Estimates, from a fitted model

For each compound: ML-estimated thermal conductivity [W/(m K)]; ML-estimated formation enthalpy [eV/atom]; ML-estimated compression modulus [gigapascals]; ML-estimated mean atomic volume [Å³]; ML-estimated Debye temperature [K]
SnBaS3 | 1.02 -1.36 53 24.7 269
PbSrTbS3F | 1.04 -2.19 58 22.9 253
CdEuI5K | 0.59 -1.42 13.6 42.1 109
V3HoBa3O12 | 1.80 -3.10 69 15.88 331
SbPbS2Cl | 0.66 -0.62 34.8 25.3 184
Pb1.85Sn0.15OF2 (P42/nmc, no. 137) | 0.74 -1.89 35.5 18.65 169
Fe2NbCo | 27.7 -0.12 197 12.85 392
NaAsPbSe4 | 0.61 -0.46 21.5 27.4 151